rhodium diarsenide (RhAs2) in P21/c, silicon incorporated on the arsenic sublattice (SiAs), in the growth environment that most promotes this defect | ML-r2SCAN with HSE06 band edges (remark: further charges may be stable) | defect formation energy at mid-gap: 0.52 eV
barium hexafluorohafnate (BaHfF6) in Cmme, sodium incorporated on the barium sublattice (NaBa), in the growth environment that most promotes this defect | ML-r2SCAN with HSE06 band edges (remark: further charges may be stable) | defect formation energy at mid-gap: -1.21 eV
LaRhSe3 in P21/m, rhodium-on-lanthanum antisite defect (RhLa), in the growth environment that most promotes this defect | ML-r2SCAN+rVV10 with HSE06 band edges (remark: further charges may be stable) | defect formation energy at mid-gap: 1.75 eV
Ga4GeSb2Se in I-42m, nitrogen incorporated on the selenium sublattice (NSe), in the growth environment that most promotes this defect | ML-r2SCAN+rVV10 with HSE06 band edges (remark: further charges may be stable) | defect formation energy at mid-gap: 2.01 eV
magnesium diselenite (MgSe2O5) in Pbcn, sulfur incorporated on the oxygen sublattice (SO), in the growth environment that most promotes this defect | ML-r2SCAN with HSE06 band edges (remark: further charges may be stable) | defect formation energy at mid-gap: 4.24 eV
AlP in F-43m, interstitial Na | an ML model of the study of a defect (r2SCAN, against HSE06's band edges) (remark: further charges may be stable) | E_f(defect) at EF = (EV + EC)/2 for the most favorable chemical potentials: 1.16 eV
AgBiSe2 in I-42d, Br on Se's site, in the growth that favours it most | ML-r2SCAN+rVV10 with HSE06 band edges (remark: further charges may be stable) | defect formation energy at mid-gap: 0.57 eV
MgCd3Te4 in I-42m, In on Cd's site, in the growth that favours it most | ML-r2SCAN+rVV10 with HSE06 band edges (remark: further charges may be stable) | defect formation energy at mid-gap: 0.02 eV
Cu2HfTe2Se in C2/m, gallium incorporated on the copper sublattice (GaCu), in the growth environment that most promotes this defect | ML-r2SCAN with HSE06 band edges (remark: further charges may be stable) | defect formation energy at mid-gap: 1.51 eV
Cs3Zn2F7 in I4/mmm, Cs vacancy, in the growth that favours it most | ML-r2SCAN with HSE06 band edges (remark: further charges may be stable) | defect formation energy at mid-gap: -0.59 eV
BaGa2Si2O8 in C2/c, tellurium incorporated on the barium sublattice (TeBa), in the growth environment that most promotes this defect | ML-r2SCAN with HSE06 band edges (remark: further charges may be stable) | defect formation energy at mid-gap: 1.72 eV
BaHfSi3O9 in P-6c2, silicon-on-hafnium antisite defect (SiHf), in the growth environment that most promotes this defect | ML-r2SCAN with HSE06 band edges (remark: further charges may be stable) | defect formation energy at mid-gap: 1.41 eV
Cd4Se3S in R3m, hydrogen at an interstitial site (H_i) | an ML model of the study of a defect (r2SCAN, against HSE06's band edges) (remark: further charges may be stable) | E_f(defect) at EF = (EV + EC)/2 for the most favorable chemical potentials: 1.23 eV
CdMgSe2 in Pmn21, selenium-on-cadmium antisite defect (SeCd), in the growth environment that most promotes this defect | ML-r2SCAN+rVV10 with HSE06 band edges (remark: further charges may be stable) | defect formation energy at mid-gap: 1.59 eV
MgCdZn2Te4 in I-42m, Al on Mg's site, in the growth that favours it most | ML-r2SCAN+rVV10 with HSE06 band edges (remark: further charges may be stable) | defect formation energy at mid-gap: 0.03 eV
Cu2ZnGeS4 in Pmn21, Cu on Zn's site, in the growth that favours it most | ML-r2SCAN with HSE06 band edges (remark: further charges may be stable) | defect formation energy at mid-gap: -0.10 eV